The (010) surface of Rb2Sb3Te6 (space group C2/m) was studied in ML-r2SCAN+rVV10, where its surface energy equals 0.28 J/m2.
Within ML-r2SCAN meta-GGA, the (11-1) surface of Mg2B2Se3S (space group C2) is found to have a surface energy of 0.41 J/m2.